# Properties predicted by machine learning for possibly hypothetical materials (not simulated directly)

| Crystal | Symmetry | Method | Formation energy [eV per atom] |
|---|---|---|---|
| SrGeO(TeO₃)₂ | C2 | ML-r2SCAN+rVV10 | -1.75 |
| SrAu₆Ni₄ | P6̄m2 | ML-r2SCAN meta-GGA | -0.11 |